* VSi2 (vanadium disilicide) (P-1), (001) surface: an ML model of the study of adsorption in HSE06 (starting from r²SCAN's structures) COOH adsorption energy (HSE06) -1.36 eV